Output of a DFT surrogate for possibly hypothetical materials (not simulated directly)

Calculations on BaRuIrAs2 (I-4m2) with ML-r2SCAN yield an elastic stiffness constant C33 of 107 GPa.
Calculations on Sc5Zn2Sb (I4/mcm) with ML-r2SCAN yield an elastic stiffness constant C33 of 103 GPa.
Calculations on Ca2C2In (P4/mbm) with ML-r2SCAN yield an elastic stiffness constant C33 of 128 GPa.
Calculations on BaYAl3O7 (Pmm2) with ML-r2SCAN yield an elastic stiffness constant C33 of 172 GPa.
Calculations on LaNbSn2 (Pmma) with ML-r2SCAN yield an elastic stiffness constant C33 of 135 GPa.
With ML-r²SCAN+rVV10 and r²SCAN, we obtain for BaGeS2 (Pmc2_1) an elastic stiffness constant C33 of 74 GPa.
Calculations on Ca3Ni (P4/nmm) with ML-r2SCAN yield an elastic stiffness constant C33 of 36 GPa.
With ML-r2SCAN, we obtain for LaMgPd2V (I-4m2) an elastic stiffness constant C33 of 113 GPa.